Estimates, from a fitted model

# ML-estimated Poisson's ratio; ML-estimated Debye temperature θ_D [K]; ML-estimated average atomic volume [Å³]; ML-estimated highest phonon frequency [cm⁻¹]; ML-estimated formation enthalpy [eV atom⁻¹]
Fe2Ge2Te | 0.28 270 17.3 290 -0.16
rhombohedral mercury dihydride (HgH2) (R-3m) | 0.33 130 14.8 1700 0.26
Ti0.2S0.8Al1.97 | 0.25 450 17.5 410 -0.56
barium nitride (Ba3N2) | 0.34 160 28 440 -0.67
chlorine pentafluoride (ClF5) | 0.28 180 15.0 880 -0.71
Al2Pt3O9 (aluminum platinum oxide) | 0.31 490 10.2 780 -1.6
intermetallic La2Ni2Co | 0.38 190 19.6 220 -0.24
Si6P | 0.21 580 19.4 540 -0.10
Ta3Al2 | 0.24 360 16.7 470 -0.28
hexagonal Nb3RuC2 (niobium ruthenium carbide) (P6_3/mmc) | 0.27 510 12.8 630 -0.53
Al6Ag4Ge5S9 | 0.31 280 21 450 -0.68
HfTi4In4Pt | 0.28 290 19.0 270 -0.46
FHfZrN | 0.27 390 13.4 560 -2.3
cubic Co4Si4Sb8 (Im-3) | 0.26 330 20 360 -0.14
cubic Hf4ZrSn4N (hafnium zirconium tin nitride) (Fm-3m) | 0.28 270 19.7 430 -0.78
intermetallic AlNi2 | 0.32 440 11.6 360 -0.49
Ti0.96V0.04C0.91 (titanium vanadium carbide) | 0.18 920 10.6 620 -1.0
cobalt digermanide (CoGe2) | 0.29 400 14.4 270 -0.14
zinc hexafluoroantimonate (ZnSb2F12) | 0.23 270 13.6 720 -2.4
LaHo2NbSe7 (lanthanum holmium niobium selenide) | 0.27 240 24 260 -1.7
Li2Ti2C3N | 0.21 720 9.4 1100 -0.75
Y8CoF3 (yttrium cobalt fluoride) | 0.30 270 23 260 -1.5
MgAg2S2 | 0.35 230 19.1 310 -0.71
cubic praseodymium titanate (Pr2Ti2O7) (Fd-3m) | 0.28 520 12.4 760 -3.6